Formula & Functional & Remark & per-atom formation energy [eV per atom] \\
\hline
amorphous (Ta$_{2}$O$_{5}$)$_{0.462}$(SiO$_{2}$)$_{0.348}$(TiO$_{2}$)$_{0.136}$(Y$_{2}$O$_{3}$)$_{0.053}$ & ML-r²SCAN & a learned potential made the glass & -3.0 \\
amorphous Si$_{0.7}$Al$_{0.21}$Y$_{0.09}$O$_{1.688}$N$_{0.108}$ & ML-r²SCAN & a learned potential made the glass & -2.9 \\
amorphous (SiO$_{2}$)$_{0.876}$(La$_{2}$O$_{3}$)$_{0.062}$(Ta$_{2}$O$_{5}$)$_{0.062}$ & ML-r²SCAN & a learned potential made the glass & -3.0 \\
amorphous Si$_{0.51}$Al$_{0.45}$Y$_{0.04}$O$_{1.149}$N$_{0.404}$ & ML-r²SCAN & a learned potential made the glass & -2.5 \\